| formula | symmetry | case | theory | remark | result |
|---|---|---|---|---|---|
| Ag2HgSnSe3S | Cm | - | ML-r²SCAN+rVV10 | without LO-TO splitting | highest phonon wavenumber at q = 0 (without LO–TO splitting) 324 cm⁻¹ |
| CoPt2Zn | Cmmm | (021) surface | ML-r²SCAN | - | work function φ 4.78 eV |
| Ga(010) on an anti-rutile-structured Ti2N(111) substrate | - | - | ML-r²SCAN+rVV10 | this method failed a lab check | W_sep 2.25 J/m^2 |
| Hf6CI12 | R-3 | - | ML-r²SCAN | - | ε_elec from r2SCAN 7.22 |